Output of a DFT surrogate for known or invented materials (not simulated directly):

[ML-r2SCAN+rVV10] C10H17O2AsS in C2: hole effective mass = 8.8 m0
[ML-hybrid DFT (HSE06)] (101)-oriented monoclinic TlZnVO4 surface in P21, from the bulk band edges: ionization potential = 7.21 eV
[ML-DD-RSH-CAM] trigonal BaNbSbO6 in P-31c, N_O center (remark: further charges may be stable): acceptor ionization energy (0/-1) = 3.48 eV
[ML-r2SCAN with HSE06 band edges] Nb6C5 on ZnO(10-10) (remark: this method failed a lab check): n-SBH = -0.09 eV
[an ML model of a dielectric-dependent hybrid with spin–orbit coupling] β-AlGaO3/β-(Al0.75In0.25)2O3 on a (−201) β-AlScO3 substrate (remark: this method failed a lab check): conduction band offset E_c(second layer) − E_c(first layer) = -0.01 eV
[ML-hybrid DFT (HSE06)] KMgSb in P4/nmm, O on Sb's site (remark: further charges may be stable): (+1/0) thermodynamic transition level above the valence band edge = 1.18 eV
[ML-r2SCAN+rVV10] P-3m1 MgCl2(0001) on C2/c PrNbO4(010) (remark: this method failed a lab check): separation work = 0.28 J/m2
[ML-RPBE] CaTeGa3 in Pnma, (101) surface: E_ad of O using RPBE = -0.88 eV
[ML-r2SCAN+rVV10] M-GdNbO4(010) with a monoclinic BiVO4(010) overlayer (remark: this method failed a lab check): separation work = 1.61 J/m2
[ML-DFT (r2SCAN)] Ti3Pd5/4H-SiC(0001) interface: specific interfacial energy = 1.50 J/m2
[ML-r2SCAN with HSE06 band edges] ReO3 on O-terminated diamond(001) (remark: this method failed a lab check): n-SBH = 3.05 eV
[ML-DFT (r2SCAN)] (01-12)-oriented rhombohedral Ru3CoGaGe3 surface in R3: E_surf = 1.82 J/m2
[ML-r2SCAN with HSE06 band edges] BiGaRh2S6 in P21/m, S vacancy (remark: further charges may be stable): acceptor ionization energy (0/-1) = 1.02 eV
[ML-DFT (r2SCAN)] bcc molybdenum, dilute limit of Ge doping: solution energy referenced to the solute's elemental chemical potential = -0.04 eV
[ML-r2SCAN+rVV10 with HSE06 band edges] tetragonal Ba3In2O6(001) on rhombohedral SbI3(0001): valence band offset E_v(film) − E_v(substrate) = 0.81 eV
[ML-hybrid DFT (HSE06)] trigonal Ag2Sr4O5 in P-3m1: predicted E_gap = 2.98 eV
[ML-QSGW] AlO(OH) in Pnma: predicted E_gap = 10.53 eV
[ML-hybrid DFT (HSE06)] triclinic Cu2ZrO4 in P-1: clamped-ion dielectric permittivity ε(∞) = 4.94
[ML-r2SCAN+rVV10 with HSE06 band edges] P63/mmc Nb2GaC(0001) on R3m InSe(0001) (remark: this method failed a lab check): n-SBH = 0.60 eV
[ML-r2SCAN+rVV10 with HSE06 band edges] P42/mnm TiO2(110) on I-42m Cu2CdSnTe4(101): valence band offset E_v(film) − E_v(substrate) = -2.73 eV
[ML-hybrid DFT (HSE06)] CaGe2O5 in P-1, N on O's site (remark: further charges may be stable): acceptor ionization energy (0/-1) = 2.08 eV
[ML-DFT (r2SCAN)] triclinic Sc8CO4Br3 in P-1: bulk modulus B_0 = 94 GPa
[ML-RPBE] (111)-oriented cubic Cu15Pd4 surface in I-43d: adsorption energy of CO calculated with the RPBE functional = -0.97 eV
[ML-r2SCAN+rVV10] amorphous Ta0.64Ge0.32Hf0.04Ox (remark: a learned potential made the glass): gravimetric density = 6.46 g/cc
[ML-DFT (r2SCAN)] orthorhombic soda ash in Cmc21: ε_∞ (r2SCAN) = 2.19
[ML-DFT (r2SCAN)] Hf5Si3/Si(111) interface, with segregated La: specific interfacial energy = 0.64 J/m2
[ML-DFT (r2SCAN)] tetragonal Zr3Si2 in P4/mbm: bulk resistivity at room temperature = 34.0 μΩ·cm
[ML-DFT (PBEsol)] cubic Lu2RuRh3C4Se2 in F-43m: bulk modulus B_0 = 176 GPa
[ML-hybrid DFT (HSE06)] amorphous As27Ga17Ge10Se46 (remark: a learned potential made the glass): predicted band gap (tail states excluded) = 2.05 eV
[ML-DFT (r2SCAN)] amorphous Al81Y9Si6Sc4 oxide (remark: a learned potential made the glass): E_form = -3.20 eV/atom
[ML-r2SCAN+U+rVV10] monoclinic Mn(CrO4)2 in C2/m (remark: without LO-TO splitting): highest-frequency Γ mode without LO–TO splitting = 1056 cm⁻¹
[ML-DFT (r2SCAN)] monoclinic BiSc3S6 in P21/m: bulk modulus B_0 = 72 GPa